tetragonal intermetallic La<sub>5</sub>RuIr<sub>4</sub> (P4/mmm) was studied in ML-r2SCAN, where its longitudinal sound speed equals 3.44 km/s. Within ML-r2SCAN, rhombohedral copper cadmium fluoride Cu<sub>2</sub>CdF<sub>8</sub> (R3c) is found to have a longitudinal sound speed of 3.92 km/s. orthorhombic gold cadmium hydride Au<sub>3</sub>CdH<sub>2</sub> (Cmcm) was studied in ML-r2SCAN, where its longitudinal sound speed equals 2.94 km/s. Within ML-r2SCAN, orthorhombic intermetallic Cu<sub>3</sub>NbPt<sub>2</sub> (Cmmm) is found to have a longitudinal sound speed of 4.75 km/s. Within ML-r2SCAN+rVV10, trigonal La4 P2 Se1 (P3) is found to have a longitudinal sound speed of 4.37 km/s. tetragonal intermetallic Sc<sub>5</sub>Rh<sub>4</sub>Pd (P4/mmm) was studied in ML-r2SCAN, where its longitudinal sound speed equals 5.38 km/s. Within ML-r2SCAN, monoclinic aluminum gallium gold oxide Al<sub>3</sub>Ga<sub>3</sub>Au<sub>3</sub>O<sub>10</sub> (P2<sub>1</sub>/c) is found to have a longitudinal sound speed of 5.96 km/s. Within ML-r2SCAN, orthorhombic niobium nickel selenide Nb<sub>2</sub>Ni<sub>3</sub>Se<sub>8</sub> (Pbam) is found to have a longitudinal sound speed of 3.31 km/s. Within ML-r2SCAN, tetragonal Al1 Fe2 Si2 (P4/mbm) is found to have a longitudinal sound speed of 8.01 km/s. Within ML-r2SCAN, Sr4Zn3Si (Pmm2) is found to have a longitudinal sound speed of 3.63 km/s. tetragonal intermetallic LaAg<sub>2</sub>Ni<sub>2</sub> (P-4m2) was studied in ML-r2SCAN, where its longitudinal sound speed equals 3.87 km/s. WCu2Cr (I-4m2) was studied in ML-r2SCAN, where its longitudinal sound speed equals 5.08 km/s. Within ML-r2SCAN, monoclinic Ca1 Co3 Ga4 Ge1 La2 (P2<sub>1</sub>/m) is found to have a longitudinal sound speed of 4.21 km/s. monoclinic strontium palladium yttrium sulfide SrPdYS<sub>3</sub> (P2<sub>1</sub>/m) was studied in ML-r2SCAN, where its longitudinal sound speed equals 4.55 km/s. Within ML-r2SCAN, tetragonal As8 N15 Sb3 Sn4 (P4/mmm) is found to have a longitudinal sound speed of 4.64 km/s. rhombohedral titanium niobium chloride Ti<sub>6</sub>NbCl (R-3) was studied in ML-r2SCAN, where its longitudinal sound speed equals 5.68 km/s.